ML-r2SCAN+rVV10 with HSE06 band edges predicts that the NbN (10-10) (P-6m2)/Ag2O (110) (Pn-3m) contact (remark: this method failed a lab check) has a barrier height ΦBn of 0.23 eV. ML-r2SCAN gives a (10-1)-oriented surface of NaPr2TcO6 (#12) (from the bulk band edges) (remark: 4f levels left out) an ionization potential of 4.01 eV. ML-r2SCAN+rVV10 predicts that amorphous Bi52Sr24Zr24 oxide (remark: a learned potential made the glass) has a ρ of 6.70 g/cm3. ML-r2SCAN with HSE06 band edges gives RhBi/ZnO (0001) (remark: this method failed a lab check) a barrier height ΦBn of -0.57 eV.